Estimates for ideal, clean interfaces

Fm-3m HoTe(100) on P-3m1 Sb2Te(0001) | ML-predicted r2SCAN+rVV10 | ideal work of separation 0.68 J m⁻²
Pm-3m TiTc(100) on R-3c AlF3(01-12) | ML-predicted r2SCAN+rVV10 (remark: this method failed a lab check: work of separation) | ideal work of separation 0.73 J m⁻²
NaTl-type LiGa(100)/cubic TiPtGe(100) | ML-predicted r2SCAN+rVV10 (remark: this method failed a lab check: work of separation) | ideal work of separation 2.53 J m⁻²
R-3c AlF3(0001) on Pnnm FeP2(010) | ML-predicted r2SCAN+rVV10 | ideal work of separation 0.81 J m⁻²
MAX-phase Zr2InN(0001)/cubic MgAg(100) | ML-predicted r2SCAN+rVV10 | ideal work of separation 2.66 J m⁻²
Fm-3m Yb(111) on P63mc ZnO(0001)A | ML-predicted r2SCAN+rVV10 (remark: this method failed a lab check: work of separation) | ideal work of separation 3.31 J m⁻²
Pmmn TaNi3(010) on P63/mmc ScTe(10-10) | ML-predicted r2SCAN+rVV10 | ideal work of separation 2.26 J m⁻²
Pnma GdScO3(100) on P-4m2 Si3Ge(112) [diamond structure (110)] | ML-predicted r2SCAN+rVV10 | ideal work of separation 2.04 J m⁻²